# A fitted model's guesses for materials that may not exist (not simulated directly)

| Crystal | Theory | Remark | Mass density ρ_m [g/cc] |
|---|---|---|---|
| amorphous B72Ca15Si13 oxide | ML-r2SCAN+rVV10 | a learned potential made the glass | 2.25 |
| In2O3–SnO2–Al2O3–ZnO glass (29.7 mol% In2O3, 51 mol% SnO2, 8.3 mol% Al2O3, 11 mol% ZnO) | ML-r2SCAN+rVV10 | a learned potential made the glass | 6.35 |